Estimates, from a fitted model

ML-estimated work function [electron volts]:
Sr2P = 2.7
Bi9I5 = 4.7
AlSe = 5.4
Al0.9Fe0.1 = 4.2
SbAs2SN3Cl10 = 5.5
As0.99Sb0.01 = 4.7
Hf5B4 = 3.8
SnH4CBr3N2F = 5.0